Ca3Mg2As3Rh3Au5 (F-43m, no. 216) by ML-DFT (r2SCAN) => incompressibility 99 GPa
ScPd2Ga (P63/mmc, no. 194) by ML-DFT (r2SCAN) => incompressibility 132 GPa
Cs3W2N5 (P-3m1, no. 164) by ML-DFT (r2SCAN) => incompressibility 40 GPa
Nd2Nb5Tc (Pmm2) by ML-DFT (r2SCAN) => incompressibility 107 GPa
W3MoSe4 (Pca21) by ML-r2SCAN+rVV10 => incompressibility 49 GPa
Sn2Pd3In2 (R-3m, no. 166) by ML-DFT (r2SCAN) => incompressibility 100 GPa
Bi2SnSe3 (P-3m1, no. 164) by ML-DFT (r2SCAN) => incompressibility 30 GPa
RbNa2SbS4 (I-42m, no. 121) by ML-r2SCAN+rVV10 => incompressibility 23 GPa
Hf3Zr5Sc6ZnSi9 (P63/mcm, no. 193) by ML-DFT (PBEsol) => incompressibility 119 GPa
Mn3Co2Zn (P4/mmm, no. 123) by ML-DFT (r2SCAN) => incompressibility 139 GPa
SrTaGe2In4 (Amm2, no. 38) by ML-DFT (r2SCAN) => incompressibility 65 GPa
NbCuP2 (Amm2, no. 38) by ML-DFT (r2SCAN) => incompressibility 155 GPa